Estimates for ideal, clean interfaces

ML-r2SCAN+rVV10 gives the VNi3 (001) [I4/mmm]/NaF (100) [Fm-3m] interface (remark: this method failed a lab check: work of separation) a work per unit area to separate the interface into two free surfaces of 0.56 J m-2.

ML-r2SCAN+rVV10 predicts that Pnma IrGe(011) on Pmmn Cu3Sn(100) has a work per unit area to separate the interface into two free surfaces of 2.36 J m-2.